Estimates for ideal, clean interfaces

tetragonal YSi2(103)/Na(110) by surrogate r²SCAN+rVV10 => work of separation 1.02 J/m²
fcc Co(100)/VNi3(001) by surrogate r²SCAN+rVV10 => work of separation 6.44 J/m²
ScNiSb(110)/Y2Si2O7(010) by surrogate r²SCAN+rVV10 => work of separation 1.1 J/m²
Immm Rb2PtS2(011) on I41/amd ThSiO4(100) by surrogate r²SCAN+rVV10 => work of separation 0.95 J/m²
YCu5(11-21)/IrO2(100) by surrogate r²SCAN+rVV10 => work of separation 3.52 J/m²
SrGa4(103)/ThTe(100) by surrogate r²SCAN+rVV10 => work of separation 2.37 J/m²
F-43m AlP(110) on Fd-3m Gd2Sn2O7(110) by surrogate r²SCAN+rVV10 => work of separation 1.2 J/m²
Zr3Te(100)/LaPt2(100) by surrogate r²SCAN+rVV10 => work of separation 3.07 J/m²
P4/mbm Nb3B2(100) on I41/amd LuVO4(110) by surrogate r²SCAN+rVV10 (remark: this method failed a lab check: work of separation) => work of separation 2.11 J/m²
LaGa2(10-12)/VTc(100) by surrogate r²SCAN+rVV10 => work of separation 3.57 J/m²
ζ-Fe2N-structured Mo2C(101)/Cu(001) interface by surrogate r²SCAN+rVV10 (remark: this method has passed no lab check, and failed one on pairs that react) => work of separation 3.23 J/m²
ε-GaSe(0001)/InI(001) by surrogate r²SCAN+rVV10 => work of separation 0.24 J/m²
Zr3AlN(010)/YSi(001) by surrogate r²SCAN+rVV10 => work of separation 2.57 J/m²
Fm-3m AgBr(110) on F-43m ScAuSn(110) by surrogate r²SCAN+rVV10 => work of separation 1.34 J/m²
Fm-3m TiC(100) on Cmce LaOS(201) by surrogate r²SCAN+rVV10 (remark: this method failed a lab check: work of separation) => work of separation 0.94 J/m²
LiZnP(110)/VFeSb(100) by surrogate r²SCAN+rVV10 => work of separation 1.59 J/m²